Estimated by a model fitted to DFT

At the ML-estimated HSE06 level, a nearest-neighbor Re<sub>W</sub>–Ta<sub>W</sub> pair in tungstenite (tungsten disulfide) (space group P6<sub>3</sub>/mmc) shows a pairing energy (Re<sub>W</sub>[+] + Ta<sub>W</sub>[-] -> (Re<sub>W</sub>–Ta<sub>W</sub>)[0], energy released on pairing) of 0.43 eV.

At the estimated HSE06 level, a nearest-neighbor B<sub>Ga</sub>–K<sub>i</sub> pair in gallium phosphide (GaP) shows a pairing energy (Fermi energy at mid-gap, energy released on pairing) of 0.03 eV.

At the estimated HSE06 level, a nearest-neighbor Si<sub>Ga</sub>–V<sub>Ga</sub> pair in gallium nitride (GaN) shows a pairing energy (Si<sub>Ga</sub>[+] + V<sub>Ga</sub>[-] -> (Si<sub>Ga</sub>–V<sub>Ga</sub>)[0], energy released on pairing) of 0.89 eV.

According to surrogate HSE06, a nearest-neighbor I<sub>Te</sub>–In<sub>Cd</sub> pair in cadmium telluride (CdTe) has a pairing energy (I<sub>Te</sub>[+] + In<sub>Cd</sub>[+] -> (I<sub>Te</sub>–In<sub>Cd</sub>)[2+], energy released on pairing) of -0.32 eV.

According to surrogate HSE06, a nearest-neighbor Sb<sub>Ga</sub>–Cl<sub>i</sub> pair in CuAu-type InGaAs<sub>2</sub> (an ordered alloy) has a pairing energy (Sb<sub>Ga</sub>[2+] + Cl<sub>i</sub>[-] -> (Sb<sub>Ga</sub>–Cl<sub>i</sub>)[+], energy released on pairing) of 0.73 eV.

At the estimated HSE06 level, a nearest-neighbor W<sub>Hf</sub>–Li<sub>i</sub> pair in monoclinic HZO (HfZrO<sub>4</sub>) (space group Pc) (an ordered alloy) shows a pairing energy (neutral pair from neutral constituents, energy released on pairing) of 0.96 eV.

According to ML-HSE06, a nearest-neighbor Nb<sub>Zn</sub>–V<sub>S</sub> pair in sphalerite (zinc sulphide) has a pairing energy (Nb<sub>Zn</sub>[-] + V<sub>S</sub>[0] -> (Nb<sub>Zn</sub>–V<sub>S</sub>)[-], energy released on pairing) of 1.58 eV.

At the ML-estimated HSE06 level, Sc on C's site next to interstitial vanadium (V, which isn't a vacancy) in 4H-SiC (space group P63mc) shows a pairing energy (neutral pair from neutral constituents, energy released on pairing) of 2.28 eV.

At the ML-estimated HSE06 level, Si on Be's site next to interstitial Cu in wurtzite BeO (space group P63mc) shows a pairing energy (neutral pair from neutral constituents, energy released on pairing) of 1.96 eV.

According to ML-HSE06, a nearest-neighbor V<sub>Ga</sub>–O<sub>i</sub> pair in monoclinic gallium(III) oxide has a pairing energy (V<sub>Ga</sub>[3-] + O<sub>i</sub>[0] -> (V<sub>Ga</sub>–O<sub>i</sub>)[3-], energy released on pairing) of 0.78 eV.

According to surrogate HSE06, a nearest-neighbor Br<sub>O</sub>–Cu<sub>i</sub> pair in m-hafnia has a pairing energy (neutral pair from neutral constituents, energy released on pairing) of 1.45 eV.

According to ML-estimated HSE06, a nearest-neighbor C<sub>Al</sub>–H<sub>i</sub> pair in aluminum nitride (AlN) has a pairing energy (C<sub>Al</sub>[+] + H<sub>i</sub>[-] -> (C<sub>Al</sub>–H<sub>i</sub>)[0], energy released on pairing) of 2.92 eV.

According to ML-estimated HSE06, a nearest-neighbor Ag<sub>Si</sub>–Cl<sub>Si</sub> pair in silicon (Si) has a pairing energy (Ag<sub>Si</sub>[0] + Cl<sub>Si</sub>[+] -> (Ag<sub>Si</sub>–Cl<sub>Si</sub>)[+], energy released on pairing) of 2.77 eV.

According to ML-estimated HSE06, a nearest-neighbor Ti<sub>Si</sub>–Zr<sub>Si</sub> pair in beta-silicon nitride has a pairing energy (Fermi energy at the conduction band edge, energy released on pairing) of -0.77 eV.

At the ML-HSE06 level, Cd on Zn's site next to interstitial Cu in zinc-blende ZnSe (space group F-43m) shows a pairing energy (Fermi energy at the valence band edge, energy released on pairing) of 0.16 eV.

At the ML-HSE06 level, Cl on O's site next to interstitial N in cubic Y2O3 (space group Ia-3) shows a pairing energy (Cl<sub>O</sub>[+] + N<sub>i</sub>[3-] -> (Cl<sub>O</sub>–N<sub>i</sub>)[2-], energy released on pairing) of 1.52 eV.